At the ML-HSE06 without spin-orbit coupling, over all directions level, rhombohedral Mn6 Se7 Sn1 Te7 Zn7 [#146] (carriers: electrons) shows an effective mass of electrons of 1.24 m_e. At the ML-r2SCAN+rVV10 level, SiSn3Ge3PtS16 [Ama2] shows an effective mass of electrons of 1.62 m_e. According to ML-r2SCAN+rVV10, triclinic C5H6N6O4 [#2] has an effective mass of electrons of 7.5 m_e. At the ML-r2SCAN level, trigonal Ba1 Cu2 S3 Sr1 [#157] shows an effective mass of electrons of 0.52 m_e. At the ML-r2SCAN+U level, monoclinic Ca2 Cr1 O6 Ti1 [#14] shows an effective mass of electrons of 1.87 m_e. At the ML-r2SCAN+rVV10 level, orthorhombic I2 Mg1 N2 Zn3 [#61] shows an effective mass of electrons of 0.237 m_e. At the ML-r2SCAN+rVV10 level, rhombohedral Br6 In2 Sn1 [#146] shows an effective mass of electrons of 0.77 m_e. At the ML-r2SCAN+U level, monoclinic As2 Ca1 Ga1 Mo3 O13 [#14] shows an effective mass of electrons of 6.2 m_e.